ML estimates (not calculations).

an ML model of a dielectric-dependent hybrid+SOC gives the interface of PbTiO₃ with PbSnₓTi₁₋ₓO₃ (x = 0.5), coherently strained to (001)-oriented NaSbO₃ (remark: this method failed a lab check) a barrier height for electrons going from PbTiO₃ to PbSn₀.₅Ti₀.₅O₃ of 0.49 eV.

an ML model of a dielectric-dependent hybrid+SOC predicts that the interface of β-(AlₓGa₁₋ₓ)₂O₃ (x = 0.25) with β-Al₀.₂₅In₀.₂₅Ga₁.₅O₃, coherently strained to (−201)-oriented β-Al₀.₂₅Ga₁.₇₅O₃ (remark: this method failed a lab check) has a barrier height for electrons going from β-Al₀.₅Ga₁.₅O₃ to β-Al₀.₂₅In₀.₂₅Ga₁.₅O₃ of -0.26 eV.

an ML model of a dielectric-dependent hybrid+SOC predicts that the interface of LaAlO₃ with LaGaₓSc₁₋ₓO₃ (x = 0.25), coherently strained to (001)-oriented NaTaO₃ (remark: this method failed a lab check) has a barrier height for electrons going from LaAlO₃ to LaGa₀.₂₅Sc₀.₇₅O₃ of 0.97 eV.

an ML model of a dielectric-dependent hybrid+SOC gives β-AlGaO3/β-Al1.5In0.5O3 on β-In0.5Ga1.5O3(−201) (remark: this method failed a lab check) a barrier height for electrons going from β-AlGaO₃ to β-Al₁.₅In₀.₅O₃ of 0.31 eV.

an ML model of a dielectric-dependent hybrid+SOC predicts that β-AlIn0.5Ga0.5O3/β-Al1.5Ga0.5O3 on β-Ga2O3(010) (remark: this method failed a lab check) has a barrier height for electrons going from β-AlIn₀.₅Ga₀.₅O₃ to β-Al₁.₅Ga₀.₅O₃ of 1.44 eV.

an ML model of a dielectric-dependent hybrid+SOC gives the interface of BaHfₓTi₁₋ₓO₃ (x = 0.25) with PbHfₓSn₁₋ₓO₃ (x = 0.25), coherently strained to (001)-oriented KTaO₃ (remark: this method failed a lab check) a barrier height for electrons going from BaHf₀.₂₅Ti₀.₇₅O₃ to PbHf₀.₂₅Sn₀.₇₅O₃ of 0.42 eV.

an ML model of a dielectric-dependent hybrid+SOC predicts that the interface of NaSbO₃ with SrTiₓGe₁₋ₓO₃ (x = 0.75), coherently strained to (001)-oriented NaTa₀.₂₅Nb₀.₇₅O₃ (remark: this method failed a lab check) has a barrier height for electrons going from NaSbO₃ to SrTi₀.₇₅Ge₀.₂₅O₃ of 1.24 eV.

an ML model of a dielectric-dependent hybrid+SOC predicts that the interface of AgNbO₃ with KTaO₃, coherently strained to (001)-oriented SrTiO₃ (remark: this method failed a lab check) has a barrier height for electrons going from AgNbO₃ to KTaO₃ of 0.61 eV.

an ML model of a dielectric-dependent hybrid+SOC predicts that the interface of β-AlGaO₃ with β-(AlₓGa₁₋ₓ)₂O₃ (x = 0.375), coherently strained to (−201)-oriented β-Al₁.₅Ga₀.₅O₃ (remark: this method failed a lab check) has a barrier height for electrons going from β-AlGaO₃ to β-Al₀.₇₅Ga₁.₂₅O₃ of -0.28 eV.

an ML model of a dielectric-dependent hybrid+SOC gives β-Al0.25Ga1.75O3/β-Al0.5In0.5GaO3 on β-Ga2O3(010) (remark: this method failed a lab check) a barrier height for electrons going from β-Al₀.₂₅Ga₁.₇₅O₃ to β-Al₀.₅In₀.₅GaO₃ of -0.36 eV.

an ML model of a dielectric-dependent hybrid+SOC gives the interface of KTaO₃ with BiScₓLu₁₋ₓO₃ (x = 0.25), coherently strained to (001)-oriented NaTaO₃ (remark: this method failed a lab check) a barrier height for electrons going from KTaO₃ to BiSc₀.₂₅Lu₀.₇₅O₃ of 0.98 eV.

an ML model of a dielectric-dependent hybrid+SOC gives the interface of KₓAg₁₋ₓTaO₃ (x = 0.5) with BaHfₓTi₁₋ₓO₃ (x = 0.75), coherently strained to (001)-oriented NdScO₃ (remark: this method failed a lab check) a barrier height for electrons going from K₀.₅Ag₀.₅TaO₃ to BaHf₀.₇₅Ti₀.₂₅O₃ of 0.55 eV.